Estimated by a model fitted to DFT

Formula	Symmetry	Case	Functional	Result
alpha-quartz SiO2	P3221	interstitial Li next to interstitial O	estimated HSE06 hybrid DFT	pair binding energy (> 0 is attractive) for E$_{F}$ = E$_{v}$ + E$_{g}$/2 2.14 eV
rhombohedral perovskite LAO	-	V$_\text{Al}$–Fe$_\text{i}$	ML-estimated HSE06 hybrid DFT	pair binding energy (> 0 is attractive) for (V$_\text{Al}$–Fe$_\text{i}$)$^{-}$ formed from V$_\text{Al}^{3-}$ + Fe$_\text{i}^{2+}$ 2.81 eV